{"formula": "Gd2H2I3Cl", "sg": "P3m1", "xc": "ML-r2SCAN+rVV10 shifted to the HSE06 gap", "coefficient of direct absorption for 589 nm light [per μm]": 0.0}
{"formula": "K2(SH)I", "sg": "P21/m", "xc": "ML-r2SCAN+rVV10 shifted to the HSE06 gap", "coefficient of direct absorption for 589 nm light [per μm]": 0.0}
{"formula": "trigonal K3GdAl2O6", "sg": "P-3m1", "xc": "ML-r2SCAN shifted to the HSE06 gap", "coefficient of direct absorption for 589 nm light [per μm]": 0.0}
{"formula": "Sr8P4OF2", "sg": "Pnma", "xc": "ML-r2SCAN+rVV10 shifted to the HSE06 gap", "coefficient of direct absorption for 589 nm light [per μm]": 1.8}
{"formula": "triclinic MgVP2O6", "sg": "P1", "xc": "ML-r2SCAN+rVV10 shifted to the HSE06 gap", "coefficient of direct absorption for 589 nm light [per μm]": 0.0}
{"formula": "orthorhombic In(N2H4)(PTe4)", "sg": "Pccn", "xc": "ML-r2SCAN shifted to the HSE06 gap", "coefficient of direct absorption for 589 nm light [per μm]": 13.5}
{"formula": "triclinic Sr3Ti2InSn2O12", "sg": "P-1", "xc": "ML-r2SCAN+U shifted to the HSE06 gap", "coefficient of direct absorption for 589 nm light [per μm]": 2.4}
{"formula": "K2Re3Se6", "sg": "C2/c", "xc": "ML-r2SCAN shifted to the HSE06 gap", "coefficient of direct absorption for 589 nm light [per μm]": 1.0}
{"formula": "tetragonal Tl2HfBrF5", "sg": "I4mm", "xc": "ML-r2SCAN+rVV10 shifted to the HSE06 gap", "coefficient of direct absorption for 589 nm light [per μm]": 0.0}
{"formula": "monoclinic Ca2S(SH)I", "sg": "C2/m", "xc": "ML-r2SCAN+rVV10 shifted to the HSE06 gap", "coefficient of direct absorption for 589 nm light [per μm]": 0.0}
{"formula": "SrSb2O4", "sg": "P21/c", "xc": "ML-r2SCAN shifted to the HSE06 gap", "coefficient of direct absorption for 589 nm light [per μm]": 0.0}
{"formula": "cubic LiCl", "sg": "Fm-3m", "xc": "ML-r2SCAN shifted to the HSE06 gap", "coefficient of direct absorption for 589 nm light [per μm]": 0.0}